Neural-network predictions for possibly hypothetical materials (not simulated directly).

## NbCa3O3 (Cmcm, no. 63), O monovacancy (V_O), under the most favorable growth conditions for the defect
ML-r²SCAN with HSE06 band edges results
remark: further charges may be stable
defect formation energy at the valence band maximum (q = +2): 0.71 eV

## Na2Li2OsO6 (P-31m), Os on Na's site, in the growth that favours it most
ML-r²SCAN with HSE06 band edges results
remark: further charges may be stable
defect formation energy at the valence band maximum (q = +2): -2.35 eV

## BeCd4Se5 (I-4, no. 82), Cr replacing Cd (Cr_Cd), under the most favorable growth conditions for the defect
ML-r²SCAN+rVV10 with HSE06 band edges results
remark: further charges may be stable
defect formation energy at the valence band maximum (q = +2): 0.16 eV

## ZrBi2CaS6 (P2_1/c, no. 14), antisite Zr on the Bi sublattice (Zr_Bi), under the most favorable growth conditions for the defect
ML-r²SCAN+rVV10 with HSE06 band edges results
remark: further charges may be stable
defect formation energy at the valence band maximum (q = +2): -0.53 eV

## La6MoO12 (R-3), Mo vacancy, in the growth that favours it most
ML-r²SCAN with HSE06 band edges results
remark: further charges may be stable
defect formation energy at the valence band maximum (q = +2): 4.25 eV

## tricalcium disilicate (Cmc2_1, no. 36), native O interstitial (O_i), under the most favorable growth conditions for the defect
ML-r²SCAN with HSE06 band edges results
remark: further charges may be stable
defect formation energy at the valence band maximum (q = +2): 1.39 eV

## InGd3S6 (Pnnm, no. 58), native Gd interstitial (Gd_i), under the most favorable growth conditions for the defect
ML-r²SCAN with HSE06 band edges results
remark: further charges may be stable
defect formation energy at the valence band maximum (q = +2): 0.58 eV

## Mo4Y2O15 (P2_1/c, no. 14), Nb replacing Mo (Nb_Mo), under the most favorable growth conditions for the defect
ML-r²SCAN with HSE06 band edges results
remark: further charges may be stable
defect formation energy at the valence band maximum (q = +2): 0.69 eV

## disilicon dinitride oxide (Cmc2_1, no. 36), C replacing O (C_O), under the most favorable growth conditions for the defect
ML-r²SCAN with HSE06 band edges results
remark: further charges may be stable
defect formation energy at the valence band maximum (q = +2): 2.67 eV

## Cd2Hg4Br3N9 (C2/c), Se on Br's site, in the growth that favours it most
ML-r²SCAN with HSE06 band edges results
remark: further charges may be stable
defect formation energy at the valence band maximum (q = +2): 0.25 eV

## HfNiSn (F-43m), Al on Sn's site, in the growth that favours it most
ML-r²SCAN with HSE06 band edges results
remark: further charges may be stable
defect formation energy at the valence band maximum (q = +2): 1.72 eV

## Tb2Se2O (P3c1), substitutional Pb impurity at the Tb site, in the growth that favours it most
ML-r²SCAN+rVV10 with HSE06 band edges results
remark: further charges may be stable
defect formation energy at the valence band maximum (q = +2): 1.16 eV

## BaHg3Te4 (I-42m, no. 121), Te monovacancy (V_Te), under the most favorable growth conditions for the defect
ML-r²SCAN+rVV10 with HSE06 band edges results
remark: further charges may be stable
defect formation energy at the valence band maximum (q = +2): 0.27 eV

## ordered Sc0.5Al0.5N (Pmc2_1, no. 26), Sc monovacancy (V_Sc), under the most favorable growth conditions for the defect
ML-r²SCAN with HSE06 band edges results
remark: further charges may be stable
defect formation energy at the valence band maximum (q = +2): 3.71 eV

## CaIn2O4 (Pnma), interstitial O, in the growth that favours it most
ML-r²SCAN with HSE06 band edges results
remark: further charges may be stable
defect formation energy at the valence band maximum (q = +2): 1.04 eV

## boron oxide (R-3c, no. 167), Al replacing B (Al_B), under the most favorable growth conditions for the defect
ML-r²SCAN with HSE06 band edges results
remark: further charges may be stable
defect formation energy at the valence band maximum (q = +2): 0.57 eV

## Bi2AgTe3Br (P2_1/m, no. 11), vanadium replacing Bi, under the most favorable growth conditions for the defect
ML-r²SCAN+rVV10 with HSE06 band edges results
remark: further charges may be stable
defect formation energy at the valence band maximum (q = +2): 1.22 eV

## MgCaB14 (Imma, no. 74), Ca monovacancy (V_Ca), under the most favorable growth conditions for the defect
ML-r²SCAN with HSE06 band edges results
remark: further charges may be stable
defect formation energy at the valence band maximum (q = +2): 0.34 eV

## ordered ZnTe0.75Se0.25 (P-43m, no. 215), La replacing Zn (La_Zn), under the most favorable growth conditions for the defect
ML-r²SCAN+rVV10 with HSE06 band edges results
remark: further charges may be stable
defect formation energy at the valence band maximum (q = +2): 1.07 eV

## Ca4GeN4 (P2_1/c, no. 14), Ca monovacancy (V_Ca), under the most favorable growth conditions for the defect
ML-r²SCAN with HSE06 band edges results
remark: further charges may be stable
defect formation energy at the valence band maximum (q = +2): 2.67 eV

## MgSb4Se7 (P2_1/m, no. 11), Mg monovacancy (V_Mg), under the most favorable growth conditions for the defect
ML-r²SCAN+rVV10 with HSE06 band edges results
remark: further charges may be stable
defect formation energy at the valence band maximum (q = +2): 0.78 eV

## Ca4NpN4 (C2/m), Np on N's site, in the growth that favours it most
ML-r²SCAN with HSE06 band edges results
remark: further charges may be stable
defect formation energy at the valence band maximum (q = +2): 2.06 eV

## CuLa3GeS7 (P6_3, no. 173), Cr replacing Cu (Cr_Cu), under the most favorable growth conditions for the defect
ML-r²SCAN with HSE06 band edges results
remark: further charges may be stable
defect formation energy at the valence band maximum (q = +2): -1.58 eV

## La2SrO4 (Fd-3m, no. 227), Sr monovacancy (V_Sr), under the most favorable growth conditions for the defect
ML-r²SCAN with HSE06 band edges results
remark: further charges may be stable
defect formation energy at the valence band maximum (q = +2): 2.69 eV